Machine-learning estimates, not calculations

Task: estimate the surrogate r2SCAN+rVV10 result for the cubic TiN(100)/PbFCl-type NdOCl(001) interface (remark: this method failed a lab check: work of separation).
Answer: W_sep 0.42 J/m2

Task: estimate the surrogate r2SCAN+rVV10 result for P63/mmc PtSb(10-10) on P42/mnm TaO2(110).
Answer: W_sep 0.73 J/m2

Q: What does surrogate r2SCAN+rVV10 give for Fd-3m C(110) on I-42d CuBSe2(110)?
A: The W_sep is 1.16 J/m2.

Task: estimate the surrogate r2SCAN+rVV10 result for the hexagonal NbSe2(0001)/tetragonal Ba2TiSi2O8(110) interface (remark: this method failed a lab check: work of separation).
Answer: W_sep 0.6 J/m2

Q: What does surrogate r2SCAN+rVV10 give for the rhombohedral SmSI(0001)/cubic InSb(111)A interface?
A: The W_sep is 0.29 J/m2.

Q: What does surrogate r2SCAN+rVV10 give for the fcc Pd(111)/rhombohedral Ba3W2O9(01-12) interface (remark: this method failed a lab check: work of separation)?
A: The W_sep is 0.79 J/m2.

Q: What does surrogate r2SCAN+rVV10 give for the orthorhombic ZrSi(111)/trigonal SrZn2As2(10-11) interface (remark: this method failed a lab check: work of separation)?
A: The W_sep is 0.98 J/m2.

Q: What does surrogate r2SCAN+rVV10 give for the cubic SrPd2(110)/cubic PtAl(110) interface?
A: The W_sep is 2.78 J/m2.

Task: estimate the surrogate r2SCAN+rVV10 result for the cubic MgS(100)/orthorhombic LaAsTe(001) interface.
Answer: W_sep 0.58 J/m2

Q: What does surrogate r2SCAN+rVV10 give for the tetragonal Nb21S8(100)/fcc Cu(111) interface?
A: The W_sep is 2.78 J/m2.

Task: estimate the surrogate r2SCAN+rVV10 result for the cubic YMg(110)/fcc Pt(111) interface.
Answer: W_sep 4.46 J/m2

Q: What does surrogate r2SCAN+rVV10 give for R-3m LiPb(01-12) on I41/amd Mo2N(001)?
A: The W_sep is 1.83 J/m2.